Estimates, from a fitted model

# ML-estimated bandgap [eV]; ML-estimated bulk modulus [GPa]; ML-estimated formation energy [eV/atom]
Y3InCuSe7, 1.7, 57, -1.53
Cs6PS5I, 3.1, 15.0, -1.34
In1.9Cu0.1Se2.3, 1.1, 38.6, -0.57
PbZr0.09Ti0.91O3, 3.7, 75, -2.54
La0.89Cr0.11Cl3, 4.4, 36.4, -2.61
Sr4MoN4Cl2, 2.7, 50, -1.51
Rb7InTe3S2, 2.4, 16.6, -1.16
Al1.5Fe0.5O3, 2.9, 217, -3.00